Q: What does ML-r²SCAN, quasi-harmonic to first order give for Al8Pd4Sr (space group I4/mmm, no. 139)?
A: The αV/3 at room temperature (r2SCAN) is 12.4 10⁻⁶/K.

Task: estimate the ML-r2SCAN result for Ba10Ir9Li15Zn6 (space group P6/m, no. 175).
Answer: orientation-averaged linear expansion coefficient α(300 K) 19.0 10⁻⁶/K

Q: What does ML-r2SCAN give for Zr4ZnNi22Sn2Pt (space group P4/mmm)?
A: The orientation-averaged linear expansion coefficient α(300 K) is 10.7 10⁻⁶/K.

Task: estimate the ML-r²SCAN, quasi-harmonic to first order result for BaF4Mg (space group Cmc2_1, no. 36).
Answer: αV/3 at room temperature (r2SCAN) 18.4 10⁻⁶/K

Task: estimate the ML-r²SCAN, quasi-harmonic to first order result for Sr4Ga3Si (space group Pmm2).
Answer: αV/3 at room temperature (r2SCAN) 15.9 10⁻⁶/K

Q: What does ML-r²SCAN, quasi-harmonic to first order give for CNb2Ti (space group Cmmm, no. 65)?
A: The αV/3 at room temperature (r2SCAN) is 5.2 10⁻⁶/K.

Q: What does ML-r²SCAN, quasi-harmonic to first order give for C6LaN9 (space group Cmcm, no. 63)?
A: The αV/3 at room temperature (r2SCAN) is 15.5 10⁻⁶/K.

Task: estimate the ML-r²SCAN, quasi-harmonic to first order result for AsO2Th2 (space group C2/c, no. 15).
Answer: αV/3 at room temperature (r2SCAN) 8.4 10⁻⁶/K

Q: What does ML-r²SCAN+rVV10, quasi-harmonic to first order give for Gd6O17Sc3Ta5 (space group P3m1, no. 156)?
A: The αV/3 at room temperature (r2SCAN) is 6.4 10⁻⁶/K.

Task: estimate the ML-r²SCAN+U result for Co3O8Zn2 (space group P-1, no. 2).
Answer: orientation-averaged linear expansion coefficient α(300 K) 6.9 10⁻⁶/K

Task: estimate the ML-r2SCAN result for Pt3Sc (space group Pm-3m, no. 221).
Answer: orientation-averaged linear expansion coefficient α(300 K) 9.3 10⁻⁶/K

Task: estimate the ML-r²SCAN, quasi-harmonic to first order result for LaRuAgGa2 (space group I-4m2).
Answer: αV/3 at room temperature (r2SCAN) 12.0 10⁻⁶/K

Task: estimate the ML-r²SCAN, quasi-harmonic to first order result for Mn3CoAl10 (space group P63/mmc).
Answer: αV/3 at room temperature (r2SCAN) 12.2 10⁻⁶/K

Q: What does ML-r2SCAN give for CN3Zr4 (space group Cmcm, no. 63)?
A: The orientation-averaged linear expansion coefficient α(300 K) is 6.5 10⁻⁶/K.

Q: What does ML-r²SCAN, quasi-harmonic to first order give for Au2GeInScTh (space group P1, no. 1)?
A: The αV/3 at room temperature (r2SCAN) is 10.6 10⁻⁶/K.

Q: What does ML-r2SCAN give for BaZn2(LaO3)2 (space group P212121)?
A: The orientation-averaged linear expansion coefficient α(300 K) is 11.3 10⁻⁶/K.

Q: What does ML-r²SCAN, quasi-harmonic to first order give for AlO4Sb (space group Cmmm, no. 65)?
A: The αV/3 at room temperature (r2SCAN) is 4.6 10⁻⁶/K.

Task: estimate the ML-r²SCAN, quasi-harmonic to first order result for Er3Tm2Nb5C10 (space group I213).
Answer: αV/3 at room temperature (r2SCAN) 6.7 10⁻⁶/K

Q: What does ML-r2SCAN give for La2O9Si3 (space group Pmc2_1, no. 26)?
A: The orientation-averaged linear expansion coefficient α(300 K) is 5.9 10⁻⁶/K.

Task: estimate the ML-r²SCAN, quasi-harmonic to first order result for ZrCu24B (space group Aea2).
Answer: αV/3 at room temperature (r2SCAN) 14.5 10⁻⁶/K

Task: estimate the ML-r²SCAN, quasi-harmonic to first order result for Ra4SnBi (space group P4/mmm).
Answer: αV/3 at room temperature (r2SCAN) 17.9 10⁻⁶/K

Q: What does ML-r²SCAN, quasi-harmonic to first order give for ErOS (space group R-3m, no. 166)?
A: The αV/3 at room temperature (r2SCAN) is 9.0 10⁻⁶/K.

Q: What does ML-r²SCAN, quasi-harmonic to first order give for C5Ir3Sr4 (space group C2/m, no. 12)?
A: The αV/3 at room temperature (r2SCAN) is 8.0 10⁻⁶/K.

Task: estimate the ML-r2SCAN result for BRh (space group I4_1/amd, no. 141).
Answer: orientation-averaged linear expansion coefficient α(300 K) 6.9 10⁻⁶/K

Q: What does ML-r²SCAN, quasi-harmonic to first order give for perovskite ErMnO3?
A: The αV/3 at room temperature (r2SCAN) is 8.4 10⁻⁶/K.

Q: What does ML-r2SCAN give for GaNi2Ti (space group Fm-3m, no. 225)?
A: The orientation-averaged linear expansion coefficient α(300 K) is 12.1 10⁻⁶/K.

Task: estimate the ML-r²SCAN, quasi-harmonic to first order result for BiLa4NS2 (space group Cmcm, no. 63).
Answer: αV/3 at room temperature (r2SCAN) 11.0 10⁻⁶/K

Q: What does ML-r²SCAN, quasi-harmonic to first order give for A-type Nd2O3?
A: The αV/3 at room temperature (r2SCAN) is 10.2 10⁻⁶/K.

Task: estimate the ML-r²SCAN, quasi-harmonic to first order result for Hf2Ir2Y5 (space group C2/m, no. 12).
Answer: αV/3 at room temperature (r2SCAN) 8.9 10⁻⁶/K

Q: What does ML-r²SCAN, quasi-harmonic to first order give for C2Mo7Tc (space group P2/m, no. 10)?
A: The αV/3 at room temperature (r2SCAN) is 5.7 10⁻⁶/K.

Q: What does ML-r²SCAN, quasi-harmonic to first order give for Cu2La2Mo (space group C2/c, no. 15)?
A: The αV/3 at room temperature (r2SCAN) is 11.1 10⁻⁶/K.

Task: estimate the ML-r²SCAN, quasi-harmonic to first order result for Ba5Ca2CuPd5Sn5 (space group P-3m1, no. 164).
Answer: αV/3 at room temperature (r2SCAN) 16.8 10⁻⁶/K